Estimated by a model fitted to DFT

quartz (SiO2) [P3_221, #154], phosphorus–copper defect pair (P_O–Cu_i) by ML-predicted hybrid DFT (HSE06) => binding energy (positive if they attract) (P_O(0) + Cu_i(+1) → P_O–Cu_i(+1)) 1.23 eV
zircon-type ZrSiO4 [I4_1/amd, #141], germanium diffusing interstitially, 2+ charge state by ML-predicted DFT (r2SCAN) => migration barrier 0.83 eV
c-BAs, iron–hydrogen defect pair (Fe_B–H_i) by ML-hybrid DFT (HSE06) (remark: shallow levels aren't counted) => transition level above valence band (-1/-2) 1.64 eV
InGaZnO4 [P2/m], Ca on Zn's site next to Se on O's site, an ordered alloy by estimated hybrid DFT (HSE06) => binding energy (positive if they attract) (Ca_Zn(0) + Se_O(+4) → Ca_Zn–Se_O(+4)) 0.32 eV
w-AlN, magnesium–molybdenum defect pair (Mg_Al–Mo_Al) by ML-estimated hybrid DFT (HSE06) => binding energy (positive if they attract) (Fermi level at the conduction band's bottom) -0.44 eV
rocksalt MgO, germanium–yttrium defect pair (Ge_Mg–Y_Mg) by estimated hybrid DFT (HSE06) => binding energy (positive if they attract) (Ge_Mg(0) + Y_Mg(+1) → Ge_Mg–Y_Mg(+1)) 0.23 eV
rutile SnO2, chlorine–niobium defect pair (Cl_O–Nb_Sn) by surrogate hybrid DFT (HSE06) => binding energy (positive if they attract) (Cl_O(+1) + Nb_Sn(+1) → Cl_O–Nb_Sn(+2)) -0.37 eV
ferroelectric orthorhombic HfO2, nitrogen–sulfur defect pair (N_O–S_O) by ML-estimated hybrid DFT (HSE06) => binding energy (positive if they attract) (N_O(-1) + S_O(-2) → N_O–S_O(-3)) -0.01 eV
CuAu-I ordered InGaAs2 [P-4m2], Si on In's site next to interstitial Li, an ordered alloy by estimated hybrid DFT (HSE06) => binding energy (positive if they attract) (Fermi level at the conduction band's bottom) -0.4 eV
tetragonal SrTiO3, copper–chromium defect pair (Cu_Ti–Cr_i) by ML-estimated hybrid DFT (HSE06) => binding energy (positive if they attract) (Cu_Ti(-2) + Cr_i(+3) → Cu_Ti–Cr_i(+1)) 1.17 eV
zinc-blende AlAs [F-43m], vacancy of Al next to interstitial Cl by ML-estimated hybrid DFT (HSE06) (remark: shallow levels aren't counted) => transition level above valence band (0/-1) 0.89 eV
zincblende InP [F-43m, #216], sulfur diffusing interstitially, 2+ charge state by estimated DFT (r2SCAN) => migration barrier 1.21 eV
corundum (Al2O3), magnesium–phosphorus defect pair (Mg_Al–P_Al) by surrogate hybrid DFT (HSE06) => binding energy (positive if they attract) (Mg_Al(-1) + P_Al(-4) → Mg_Al–P_Al(-5)) -1.1 eV
h-BN, nitrogen–selenium defect pair (N_B–Se_N) by ML-hybrid DFT (HSE06) => binding energy (positive if they attract) (between neutral defects) 3.47 eV
4H-SiC, chlorine–titanium defect pair (Cl_C–Ti_Si) by estimated hybrid DFT (HSE06) => binding energy (positive if they attract) (between neutral defects) 1.44 eV
monoclinic Ga2O3, boron–nickel defect pair (B_Ga–Ni_Ga) by surrogate hybrid DFT (HSE06) (remark: shallow levels aren't counted) => transition level above valence band (0/-1) 1.6 eV
tetragonal ZrO2 [P4_2/nmc, #137], vacancy-assisted diffusion of substitutional sulfur on oxygen sites, 2+ charge state by estimated hybrid DFT (HSE06) => migration barrier 1.6 eV
wurtzite GaN [P63mc], Ca on Ga's site next to Ni on Ga's site by ML-hybrid DFT (HSE06) => binding energy (positive if they attract) (Fermi level at the valence band's top) 0.66 eV
zincblende Si0.5Ge0.5, boron–palladium defect pair (B_Si–Pd_Ge), chemically ordered alloy by ML-predicted hybrid DFT (HSE06) => binding energy (positive if they attract) (Fermi level at mid-gap) 0.15 eV
rhombohedral LaAlO3 [R-3c], C on Al's site next to interstitial vanadium (V, which isn't a vacancy) by ML-estimated hybrid DFT (HSE06) => binding energy (positive if they attract) (C_Al(+1) + vanadium_i(+4) → C_Al–vanadium_i(+5)) 0.98 eV
ZnO [P63mc], Mn migration by the interstitial mechanism, wurtzite, charge +1 by ML-estimated DFT (r2SCAN) => migration barrier 0.69 eV
fluorite-type CaF2 [Fm-3m, #225], tin diffusing interstitially, 4+ charge state by estimated hybrid DFT (HSE06) => migration barrier 2.59 eV
tetragonal SnO [P4/nmm, #129], potassium diffusing interstitially, 1+ charge state by estimated DFT (r2SCAN) => migration barrier 0.53 eV
C [Fd-3m, #227], complex of substitutional magnesium and a vanadium interstitial by estimated hybrid DFT (HSE06) => binding energy (positive if they attract) (Fermi level at mid-gap) 4.92 eV